Formula & Space group & Theory & Valence-band spin-splitting constant [eV Å] \\
\hline
monoclinic NaSrSbO$_3$ & P2$_1$/c, monoclinic & ML-r2SCAN + SOC & 0.000 \\
Na3NpSn2S6 & C2/m & ML-r2SCAN + SOC & 0.000 \\
MgSe & P63mc & ML-r2SCAN + SOC & 0.079 \\
monoclinic Ba$_2$GeSb$_4$Se$_{10}$ & P2$_1$, monoclinic & ML-r2SCAN + SOC & 0.220 \\
orthorhombic Ag$_2$BiInS$_4$ & Pmn2$_1$, orthorhombic & ML-r2SCAN + SOC & 0.091 \\
triclinic K(NH$_3$)$_2$Br & P-1, triclinic & ML-r2SCAN + SOC & 0.000 \\
InTeS & P21/c & ML-r2SCAN + SOC & 0.000 \\
orthorhombic NaTlCaCl$_4$ & Imma, orthorhombic & ML-r2SCAN + SOC & 0.000 \\
tetragonal BNO$_4$ & I4$_1$/amd, tetragonal & ML-r2SCAN + SOC & 0.000 \\
monoclinic SnSe$_2$S$_6$ & C2/m, monoclinic & ML-r2SCAN + SOC & 0.000 \\
tetragonal CaScCF & P4/nmm, tetragonal & ML-r2SCAN + SOC & 0.000 \\
KLiLaF5 & C2/c & ML-r2SCAN + SOC & 0.000 \\
orthorhombic Sr$_3$BeSnN$_4$ & Pnna, orthorhombic & ML-r2SCAN + SOC & 0.000 \\
triclinic Ge$_{13}$H$_{14}$P$_6$O$_3$ & P-1, triclinic & ML-r2SCAN + SOC & 0.000 \\
triclinic C$_{13}$H$_8$Br$_2$ClNO & P-1, triclinic & ML-r2SCAN + SOC & 0.000 \\
As & P-1 & ML-r2SCAN + SOC & 0.000 \\